Estimates for ideal, clean interfaces

estimated r²SCAN+rVV10 gives the orthorhombic VB(010)/cubic LaMg2(110) interface a work of separation of 2.91 J/m².
estimated r²SCAN+rVV10 gives the cubic TbHg(110)/rhombohedral Sr2NBr(10-11) interface (remark: this method failed a lab check: work of separation) a work of separation of 1.02 J/m².
estimated r²SCAN+rVV10 gives the bcc Cs(100)/Heusler Co2MnSn(110) interface a work of separation of 0.94 J/m².
estimated r²SCAN+rVV10 gives the cementite-type Cr3C(010)/trigonal Ti6O(0001) interface a work of separation of 5.89 J/m².
estimated r²SCAN+rVV10 predicts that the cubic MgAu(111)/rock-salt CdO(100) interface (remark: this method failed a lab check: work of separation) has a work of separation of 1.55 J/m².
estimated r²SCAN+rVV10 predicts that the rock-salt NdSb(100)/trigonal Ta2C(0001) interface has a work of separation of 2.45 J/m².
estimated r²SCAN+rVV10 gives P63mc CuI(0001)B on Pmc21 InGaN2(010) [wurtzite (10-10)] a work of separation of 0.37 J/m².
estimated r²SCAN+rVV10 gives the cubic Pd3Sn(110)/cubic SrHg(111) interface a work of separation of 2.36 J/m².
estimated r²SCAN+rVV10 predicts that the cubic TmAu(110)/tetragonal Ba2Nb5O9(001) interface has a work of separation of 1.82 J/m².
estimated r²SCAN+rVV10 predicts that the tetragonal YB4(100)/fcc Pd(111) interface has a work of separation of 3.58 J/m².
estimated r²SCAN+rVV10 gives the cubic Si(100)/α-BaCu2S2(001) interface a work of separation of 1.82 J/m².
estimated r²SCAN+rVV10 gives the cubic La2Hf2O7(110)/tetragonal BaSrTi2O6(100) [perovskite (110)] interface a work of separation of 0.78 J/m².
estimated r²SCAN+rVV10 predicts that the β-KBiS2(10-14)/rhombohedral RbErS2(10-14) interface has a work of separation of 0.87 J/m².
estimated r²SCAN+rVV10 gives the L12 HfIr3(111)/hexagonal Re(0001) interface a work of separation of 6.37 J/m².
estimated r²SCAN+rVV10 gives the tetragonal MnPd(001)/tetragonal Nb5Te4(110) interface a work of separation of 1.7 J/m².
estimated r²SCAN+rVV10 predicts that I4/mcm Ta2Si(112) on Pbcn V2C(010) has a work of separation of 5.55 J/m².
estimated r²SCAN+rVV10 predicts that the hexagonal Hf2S(10-10)/hexagonal WSe2(0001) interface (remark: this method failed a lab check: work of separation) has a work of separation of 0.31 J/m².
estimated r²SCAN+rVV10 gives the hexagonal NiSb(10-10)/cubic Si(100) interface (remark: this method failed a lab check: work of separation) a work of separation of 1.81 J/m².
estimated r²SCAN+rVV10 predicts that the fcc Th(100)/NaCl-type ThGe(100) interface has a work of separation of 2.25 J/m².
estimated r²SCAN+rVV10 gives the hexagonal Ti5Si3(10-11)/hexagonal TaS2(0001) interface a work of separation of 2.58 J/m².
estimated r²SCAN+rVV10 predicts that C2/m CoGe(001) on R-3m SrCN2(01-12) (remark: this method failed a lab check: work of separation) has a work of separation of 1.22 J/m².
estimated r²SCAN+rVV10 gives the tetragonal AgInS2(101)/rhombohedral GeTe(11-20) interface a work of separation of 0.49 J/m².
estimated r²SCAN+rVV10 predicts that the orthorhombic LaYO3(001)/tetragonal GeO2(110) interface has a work of separation of 2.57 J/m².
estimated r²SCAN+rVV10 predicts that Pm-3m LaCd(110) on R-3m PtTe(0001) has a work of separation of 1.66 J/m².